Machine-learning estimates, not calculations

## HfO2 [P21/c], iron migration by the interstitial mechanism, monoclinic, charge +1
surrogate r2SCAN results
rate-limiting migration barrier: 2.88 eV

## 4H-SiC, O_Si-Cl_i complex
surrogate HSE06 results
remark: shallow levels aren't counted
+2/+1 ionization level above the VBM: 0.29 eV

## α-Al2O3, single Sc atom replacing Al directly beside one Co atom in an interstitial position
surrogate HSE06 results
Fermi-level-dependent binding energy at the conduction band's bottom: 0.98 eV

## rhombohedral LaAlO3 [R-3c], Si occupying one La site directly beside P occupying one Al site
surrogate HSE06 results
remark: shallow levels aren't counted
+3/+1 thermodynamic level (from VBM): 4.04 eV